Approximate values from a learned model for real and hypothetical materials (not first-principles results).

## K4Al2SO4F8 [P21]
ML-r2SCAN results
remark: without LO-TO splitting
highest-frequency Γ mode without LO–TO splitting: 1201 cm-1

## PbMo/HfSiO4 interface
ML-r2SCAN results
remark: a learned potential made the glass; this method failed a lab check
effective workfunction Φ_eff: 4.27 eV

## amorphous Y55Ca45 oxide
ML-r2SCAN with HSE06's shift results
remark: a learned potential made the glass; this method failed a lab check
predicted optical band gap (Tauc): 4.84 eV

## BaInGaC2 [I4/mcm]
ML-r2SCAN results
shear modulus: 47.6 GPa

## P-421m BaTe3(001) on P-6m2 MoC(10-10)
ML-r2SCAN+rVV10 results
remark: this method failed a lab check
work per unit area to separate the interface into two free surfaces: 1.23 J m⁻²

## Nb5Ru4B [Pm]
ML-PBEsol results
B0: 249 GPa

## crystalline La3Ti/Al2O3 interface
ML-r2SCAN results
remark: a learned potential made the glass
W_sep (unrelaxed): 3.59 J m⁻²

## Ca8AuSb5 [I-4]
ML-r2SCAN+rVV10 results
B0: 41.1 GPa

## ZnAlAsS [R3m], silicon on the aluminum site
ML-DD-RSH-CAM results
remark: further charges may be stable
(1+/0) defect level above the top of the valence band: 2.58 eV

## LiAgIn2Te4 [Pc], (001) surface, from the bulk band edges
ML-HSE06 results
E_vac − E_VBM: 5.70 eV

## a-(SiO2)0.61(ZnO)0.321(Y2O3)0.07
ML-r2SCAN+rVV10 results
remark: a learned potential made the glass
material density: 3.46 g cm⁻³

## amorphous W88Sc12 oxynitride with 50% N
ML-r2SCAN results
remark: a learned potential made the glass
static dielectric constant: 18.5

## AgMg(110)–Ti-terminated Ti2AlC(0001) (211 MAX type) interface
ML-r2SCAN+rVV10 results
remark: this method failed a lab check
reversible work per unit area to separate the interface into two free surfaces: 3.10 J m⁻²

## a-(SiO2)0.658(K2O)0.221(Na2O)0.094(B2O3)0.027
ML-r2SCAN+rVV10 results
remark: a learned potential made the glass
material density: 2.31 g cm⁻³

## C2221 Y3TaO7(110) on Pm-3m KMgF3(110)
ML-r2SCAN+rVV10 results
remark: this method failed a lab check
work per unit area to separate the interface into two free surfaces: 1.43 J m⁻²

## YRhPtAu [Pmmm]
ML-r2SCAN results
plasma frequency ωp: 4.57 eV